HgCd7I8Br8 in P-1; ML-r²SCAN+rVV10; estimated band gap: 2.05 eV
amorphous Hf53Ni18B26Cr3; ML-r2SCAN (remark: a learned potential made the glass; the modulus is about 15% above a fully relaxed glass's); Young's modulus: 132 GPa
CuIn2O3Cl in P63/mmc; ML-r²SCAN+rVV10; bulk modulus: 98 GPa
monolayer GaS on As(01-12); ML-r²SCAN+rVV10 with HSE06 band edges (remark: this method failed a lab check); electron barrier: 0.88 eV
amorphous Ni46Cu29Ta11Co14; ML-r2SCAN (remark: a learned potential made the glass); formation energy: 0.04 eV/atom
La5HfZrFe3Ni in P42/nnm; ML-r2SCAN; bulk modulus: 50.5 GPa
amorphous Sb10Ge13Te77; ML-r²SCAN with HSE06's shift (remark: a learned potential made the glass; this method failed a lab check); estimated Tauc gap: 0.54 eV
amorphous P50Ta50 oxide; ML-r²SCAN+rVV10 (remark: a learned potential made the glass); density: 5.00 g/cm³